Rough figures, taken from calculations and perturbed at random.

The approximate r2SCAN+rVV10 with HSE06 band edges result for the valence band offset Ev(bottom layer) − Ev(top layer) of a bilayer with ZrS3 on top of WS2 (remark: this method failed a lab check: barrier for holes) is 0.76 eV.
Based on approximate r2SCAN+rVV10 with HSE06 band edges, the p-type barrier height for BeS(110) [F-43m] with a MnPd(110) [P4/mmm] overlayer (remark: this method failed a lab check: a barrier's change between two metals on one substrate) is estimated at about 2.8 eV.
The predicted dopant energy in bulk Si relative to bulk Si0.75Ge0.25 for Ga in place of Ge or Si at the interface of Si on Si0.75Ge0.25(001) (1.66×10¹⁴ per cm²) (remark: the alloy is an ordered stand-in), using approximate r²SCAN, is about 0.17 eV.
Density functional theory with approximate r²SCAN puts the lowest energy found at a separation of 4.43 Å relative to the nearest-neighbor pair (charge state -4) for a carbon–magnesium defect pair (C_O–Mg_Hf) in monoclinic HfZrO4 (HZO) (Pc, ordered alloy) at about -0.63 eV.
The binding energy of the complex for neutral defects (positive = bound) for a chlorine–hydrogen defect pair (Cl_Se–H_i) in sphalerite zinc selenide, according to approximate HSE, is about 1.98 eV.
Result for Ru migration by the vacancy mechanism in Ti (P63/mmc, hcp, on Ti's site, paired with a vacancy of Ti), approximate r²SCAN level, single-vacancy formation energy: about 2.28 eV.
If you need the highest solute-jump saddle-point energy Esp for Al migration by the vacancy mechanism in GaAs (F-43m, zinc-blende, on Ga's site, paired with a vacancy of Ga, charge -3), approximate r²SCAN gives about 2.16 eV.
The value we adopt for the approximate HSE dopant energy on the Ga sublattice deep inside GaN, relative to the primary interface site of aluminum substituted for gallium or indium at the interface between In0.25Ga0.75N and the GaN(0001) substrate (2D concentration of 2.85×10¹⁴ atoms per cm²) is about 0.07 eV.
Applied to the hydrogen interstitial defect at the interface formed by Si0.75Ge0.25 on the (001) face of silicon (2D concentration of 0.84×10¹⁴ atoms per cm²) (remark: the alloy is an ordered stand-in), approximate r²SCAN gives the ΔE_seg (bulk Si → interface) as about -0.04 eV.
With exchange and correlation described by approximate r2SCAN (VASP, relaxed), the change in electron barrier height (ΔΦB,n) for P for Si in plane 1 (site 3, with 4 Co and 2 Si as neighbours) at a contact of amorphous Co0.50Si0.50 on Si, sample 2 is about 0.0 eV.
What does approximate r²SCAN give for the segregation energy at the most favourable site of niobium in ruthenium at 600 K? about -0.3 eV.
In the case of F-43m GaSb(110) on Ia-3 Dy2O3(110) (remark: 4f levels left out), the conduction band offset Ec(film) − Ec(substrate) from approximate r2SCAN+rVV10 with HSE06 band edges is -2.40 eV.
With the approximate HSE functional, the binding energy of the complex for Fermi level in the middle of the gap (positive = bound) for an aluminum–boron defect pair (Al_Si–B_Si) in alpha-quartz silica (P3221) works out to about -0.82 eV.
For the conduction band offset Ec(second layer) − Ec(first layer) for In0.125Al0.5Ga0.375As/In0.4375Al0.5625As0.0625P0.9375 on GaAs0.9375P0.0625(001), the approximate HSE06 + SOC value is -0.33 eV.
Approximate r²SCAN predicts the binding energy of the complex for (Ga_Zr–N_O)²⁻ from Ga_Zr¹⁻ + N_O¹⁻ (positive = bound) for Ga on Zr's site next to N on O's site in monoclinic ZrO2 (P21/c) to be -0.2 eV.
Applied to Be in place of Ge or Si at the interface of Si0.75Ge0.25 on Si(001) (1.69×10¹⁴ per cm²) (remark: the alloy is an ordered stand-in), approximate r²SCAN gives the energy change on moving the impurity from the main interface site to a substitutional site in the third atomic layer of Si as about 0.24 eV.
The table lists the approximate dielectric-dependent hybrid + SOC valence band offset Ev(first layer) − Ev(second layer) for β-Al1.25Ga0.75O3/β-Al0.5Ga1.5O3 on β-Al0.5Ga1.5O3(010) (remark: this method failed a lab check: barrier for holes) as -0.07 eV.
The value we adopt for the approximate r²SCAN lowest energy found at a separation of 4.12 Å relative to the nearest-neighbor pair (charge state -1) of a carbon–fluorine defect pair (C_O–F_O) in ferroelectric orthorhombic hafnium oxide is about 0.3 eV.
